# Estimates from a network trained on simulations for known or invented materials (not first-principles results)

## BaCo4Rh3 in P4/mmm
ML-DFT-r2SCAN results
plasma frequency: 3.81 eV

## Au2Ga3 in Fdd2
ML-r²SCAN+rVV10, from the Fermi surface results
mean plasma frequency: 5.49 eV

## GaSc in P4/mmm
ML-DFT-r2SCAN results
plasma frequency: 4.15 eV

## CoFeHfSc in P4mm
ML-DFT-r2SCAN results
plasma frequency: 3.44 eV

## InPd2Pr2 in P4/mbm
ML-DFT-r2SCAN results
plasma frequency: 3.59 eV

## Sr6ZrSc6Sn2SeN7 in P4/nmm
ML-DFT-r2SCAN results
plasma frequency: 2.22 eV

## CoIrTi5V in P-4m2
ML-DFT-r2SCAN results
plasma frequency: 2.56 eV

## KNiUO3 in Cmcm
ML-DFT-r2SCAN results
plasma frequency: 1.34 eV

## Ag14Ba45BiZn10 in Cmmm
ML-DFT-r2SCAN results
plasma frequency: 1.29 eV

## AgGaHf6In4 in Pmmn
ML-r²SCAN, from the Fermi surface results
mean plasma frequency: 3.63 eV

## NiSi2Yb in Cmcm
ML-DFT-r2SCAN results
plasma energy in r2SCAN: 4.05 eV

## LaMgAuSn in F-43m
ML-DFT-r2SCAN results
plasma frequency: 2.67 eV

## Ba2Co2Ga5Sn5Ti8 in C2/m
ML-DFT-r2SCAN results
plasma frequency: 1.64 eV

## Ga5Hf4Ni5Pd5Pt5 in Cmcm
ML-DFT-r2SCAN results
plasma frequency: 2.67 eV

## GaNTaTi in P-6m2
ML-DFT-r2SCAN results
plasma frequency: 4.31 eV

## HfPt2Rh in I-4m2
ML-DFT-r2SCAN results
plasma frequency: 4.44 eV